Calculated results with some random noise added

| Crystal | Symmetry | System | Method | Remark | Result |
|---|---|---|---|---|---|
| sapphire (Al2O3) | - | Zr–Y defect pair (Zr_Al–Y_Al) | approximate HSE06 hybrid DFT | - | binding energy (positive if they attract) (Y_Al(0) + Zr_Al(+1) → Y_Al–Zr_Al(+1)) -0.16 eV |
| diamond cubic Si | Fd-3m | Zn on Si's site next to interstitial Si | approximate HSE06 hybrid DFT | Zn_Si–Si_i(+1) has rearranged away from the named sites | binding energy (positive if they attract) (Zn_Si(-1) + Si_i(+2) → Zn_Si–Si_i(+1)) 3.69 eV |